Machine-learning estimates for real and hypothetical materials (not first-principles results).

crystal  symmetry  case  method  energy of formation [eV]
KCeAuS3  Cmcm  neutral Au vacancy, Au-rich  ML-r2SCAN meta-GGA  1.20